Task: estimate the ML-r2SCAN meta-GGA result for LaMg2H7 (P41212).
Answer: effective mass of electrons in the (001) plane 1.92 m_0